# Neural-network predictions (not simulated directly)

Q: What does ML-r2SCAN give for Ca2(CN2)F2 (Pc)?
A: The gap slope with pressure is 53 meV/GPa.